Machine-learning estimates, not calculations

F-43m NiMnSb(100) on P6/mmm YSi2(11-20) by ML-r²SCAN+rVV10 → ideal work of separation 2.74 J m-2
Pm-3m HoMg(100) on Pnma Ir3Si4(100) by ML-r²SCAN+rVV10 → ideal work of separation 3.87 J m-2
film of Fd-3m MgAl₂O₄(100) on Pm-3m CsPbCl₃(100) by ML-r²SCAN+rVV10 → ideal work of separation 0.85 J m-2
P6/mmm ScB2(10-11) on Pm-3m ScPt(110) by ML-r²SCAN+rVV10 → ideal work of separation 3.33 J m-2